Estimated by a model fitted to DFT

cubic MnO(100) with a hexagonal ZnS(101̄0) overlayer by surrogate r2SCAN+rVV10 -> interface separation energy 0.69 J/m^2
Fm-3m Cu(111) on R-3m CdCl2(0001) by surrogate r2SCAN+rVV10 (remark: this method failed a lab check: work of separation) -> interface separation energy 0.32 J/m^2
rutile-type IrO₂(101) with a hexagonal V₂AlC(101̄0) overlayer by surrogate r2SCAN+rVV10 -> interface separation energy 3.27 J/m^2
cubic Nb₃Sn(110) with a cubic CoSi₂(110) overlayer by surrogate r2SCAN+rVV10 -> interface separation energy 4.34 J/m^2